These calculated values have been blurred a little, so none is exact

Compound; Case; Functional; E_b (> 0 is attractive) for (Lu_Hf-W_Hf)′ from Lu_Hf′ + W_Hf× [eV]
baddeleyite-type HfO2; Lu–W defect pair (Lu_Hf–W_Hf); approximate DFT-HSE06; -0.49